Rough figures, taken from calculations and perturbed at random

- monoclinic ZrO2 in P21/c, Hf on Zr's site next to a vacancy of Zr: approximate HSE06 (remark: the host may rearrange around Hf_Zr–v_Zr(0); Hf_Zr–v_Zr can rearrange into a lower defect; the host may rearrange around v_Zr(0); v_Zr can rearrange into a lower defect) binding energy in the neutral charge state -0.23 eV